Estimates for ideal, clean interfaces

1. TaN(10-10) (P-62m)/MgAl2O4(111) (Fd-3m) junction: ML-r2SCAN+rVV10 (remark: this method failed a lab check: work of separation) work of separation 3.89 J m⁻²
2. CoGe(001) (C2/m)/Cu(111) (Fm-3m) junction: ML-r2SCAN+rVV10 work of separation 2.86 J m⁻²
3. Ru(0001) on top of PdSi(011): ML-r2SCAN+rVV10 (remark: this method has passed no lab check, and failed one on pairs that react) work of separation 3.87 J m⁻²
4. ThSe(100) (Fm-3m)/Tl(0001) (P6_3/mmc) junction: ML-r2SCAN+rVV10 work of separation 0.96 J m⁻²
5. PdCu3(100) (Pm-3m)/YGe(010) (Cmcm) junction: ML-r2SCAN+rVV10 work of separation 2.84 J m⁻²
6. CaGeN2(001) (I-42d)/Si3Ge(110) (P-4m2) [diamond structure (100)] junction: ML-r2SCAN+rVV10 work of separation 2.6 J m⁻²
7. ZrAl3(001) (I4/mmm)/SrRuO3(010) (Pnma) junction: ML-r2SCAN+rVV10 work of separation 4.65 J m⁻²
8. Pbcn BiVO4(010) on R-3c Cr2O3(01-12): ML-r2SCAN+rVV10 work of separation 1.75 J m⁻²
9. BaCO3(001) (Pnma)/MgCl2(0001) (P-3m1) junction: ML-r2SCAN+rVV10 work of separation 0.23 J m⁻²
10. Cu(100) (Fm-3m)/Ni2Ge(101) (Pnma) junction: ML-r2SCAN+rVV10 work of separation 2.99 J m⁻²
11. Fd-3m TiW(100) [bcc (100)] on P6/mmm LaGa2(10-12): ML-r2SCAN+rVV10 work of separation 3.2 J m⁻²
12. NiO(100) (Fm-3m)/PrSF(001) (P4/nmm) junction: ML-r2SCAN+rVV10 work of separation 0.79 J m⁻²
13. I-4 Zr3Te(100) on Fm-3m MgSe(100): ML-r2SCAN+rVV10 (remark: this method failed a lab check: work of separation) work of separation 1.29 J m⁻²
14. Fe2B(001) (I4/mcm)/Mo3Si(100) (Pm-3n) junction: ML-r2SCAN+rVV10 work of separation 4.85 J m⁻²
15. Rh(001) on top of OsO2(110): ML-r2SCAN+rVV10 (remark: this method has passed no lab check, and failed one on pairs that react) work of separation 2.64 J m⁻²
16. TiTc(100) (Pm-3m)/SrTl(110) (Pm-3m) junction: ML-r2SCAN+rVV10 work of separation 2.28 J m⁻²